ML-r2SCAN+U predicts that trigonal Ni2MgCaBa2F12 (space group P-31c) (remark: without LO-TO splitting) has a highest-frequency Γ mode without LO–TO splitting of 512 1/cm. ML-r2SCAN gives orthorhombic Ge3O4 (space group Pbam) (remark: without LO-TO splitting) a highest-frequency Γ mode without LO–TO splitting of 685 1/cm. ML-r2SCAN predicts that monoclinic Zn5Sc5Cs3Fr2S15 (space group C2/m) (remark: without LO-TO splitting) has a highest-frequency Γ mode without LO–TO splitting of 383 1/cm. ML-r2SCAN predicts that monoclinic Ta8ScLu7O32 (space group C2) (remark: without LO-TO splitting) has a highest-frequency Γ mode without LO–TO splitting of 841 1/cm. ML-r2SCAN+rVV10 gives triclinic HgGaLiTeSe2 (space group P1) (remark: without LO-TO splitting) a highest-frequency Γ mode without LO–TO splitting of 338 1/cm. ML-r2SCAN gives Pr4Sm2Si3Ge3N6O12 (space group I-4) (remark: without LO-TO splitting) a highest-frequency Γ mode without LO–TO splitting of 970 1/cm. ML-r2SCAN gives Be3N2 (space group Ia-3) (remark: without LO-TO splitting) a highest-frequency Γ mode without LO–TO splitting of 981 1/cm. ML-r2SCAN gives Sc4SiGeO10 (space group C2) (remark: without LO-TO splitting) a highest-frequency Γ mode without LO–TO splitting of 937 1/cm. ML-r2SCANh gives orthorhombic Cd5Si5As6P4 (space group Pmn21) (remark: without LO-TO splitting) a highest-frequency Γ mode without LO–TO splitting of 481 1/cm. ML-r2SCAN+rVV10 gives Cs2W3Mo3Te3Se3 (space group P-6) (remark: without LO-TO splitting) a highest-frequency Γ mode without LO–TO splitting of 295 1/cm. ML-r2SCAN predicts that AgAlCr4S8 (space group F-43m) (remark: without LO-TO splitting) has a highest-frequency Γ mode without LO–TO splitting of 421 1/cm. ML-r2SCAN predicts that triclinic TlNb4K3Te4O24 (space group P1) (remark: without LO-TO splitting) has a highest-frequency Γ mode without LO–TO splitting of 913 1/cm. ML-r2SCAN gives Pb7S10 (space group R32) (remark: without LO-TO splitting) a highest-frequency Γ mode without LO–TO splitting of 324 1/cm. ML-r2SCAN+rVV10 predicts that tetragonal CaSnS2 (space group P4/nmm) (remark: without LO-TO splitting) has a highest-frequency Γ mode without LO–TO splitting of 266 1/cm. ML-r2SCAN predicts that rhombohedral AlN9 (space group R-3m) (remark: without LO-TO splitting) has a highest-frequency Γ mode without LO–TO splitting of 2541 1/cm. ML-r2SCAN gives orthorhombic Ga5Sr3 (space group Cmcm) (remark: without LO-TO splitting) a highest-frequency Γ mode without LO–TO splitting of 204 1/cm. ML-r2SCAN+U gives hexagonal FeScRb3F9 (space group P63/mmc) (remark: without LO-TO splitting) a highest-frequency Γ mode without LO–TO splitting of 606 1/cm. ML-r2SCANh gives ZnIn2Te4 (space group I-4) (remark: without LO-TO splitting) a highest-frequency Γ mode without LO–TO splitting of 185 1/cm. ML-r2SCAN gives tetragonal Mg6BaGe3O13 (space group I4/mmm) (remark: without LO-TO splitting) a highest-frequency Γ mode without LO–TO splitting of 791 1/cm. ML-r2SCAN+U gives rhombohedral Sr6GdFeB6O18 (space group R-3) (remark: without LO-TO splitting) a highest-frequency Γ mode without LO–TO splitting of 1348 1/cm. ML-r2SCAN predicts that triclinic AcBiTeH6Rh2 (space group P-1) (remark: without LO-TO splitting) has a highest-frequency Γ mode without LO–TO splitting of 2192 1/cm. ML-r2SCAN predicts that tetragonal MnMgS2 (space group P-4m2) (remark: without LO-TO splitting) has a highest-frequency Γ mode without LO–TO splitting of 334 1/cm. ML-HSEsol predicts that rhombohedral MgCN2 (space group R-3m) (remark: without LO-TO splitting) has a highest-frequency Γ mode without LO–TO splitting of 2240 1/cm. ML-r2SCAN+U gives Sc2CdCr2O6 (space group P212121) (remark: without LO-TO splitting) a highest-frequency Γ mode without LO–TO splitting of 667 1/cm.